# A fitted model's guesses for known or invented materials (not calculations)

LaYAl2O6 (P4/mmm) was studied in ML-HSE06, where its formation energy equals -3.4 eV/atom.
Within ML-r2SCAN, CsRh5S8 (C2/m) is found to have a formation energy of -0.7 eV/atom.
Within ML-HSE06 + spin-orbit coupling, GaSb/InAsP (P fraction 0.875), (001) orientation, at the in-plane lattice constant of In₀.₈₇₅Al₀.₁₂₅As (remark: this method failed a lab check) is found to have a hole barrier from the first layer into the second of 0.9 eV.
Within ML-r2SCAN, the (013) surface of Sc₅Rh₆Zn (Immm, orthorhombic) is found to have a work function of 3.6 eV.
amorphous SiAsSbSe (atomic ratio Si:As:Sb:Se = 6:23:5:66) was studied in an ML model of a learned potential, where its density equals 4.1 g/cm³.
Within ML-r2SCAN, Bi in Ni at 650 K is found to have a free energy of segregation to grain boundaries of -1.1 eV.
The (110) surface of La3Ag3SeS3O10 (P-1) was studied in ML-r2SCAN, where its ionization potential equals 5.4 eV.
Zr₂Ru₄Ga₃ (C2/m, monoclinic) was studied in ML-r2SCAN, where its shear modulus equals 76 GPa.